- Tm₂YbS₄ (Pnma, orthorhombic): ML-HSE06 (remark: 4f levels left out) estimated electronic band gap 1.2 eV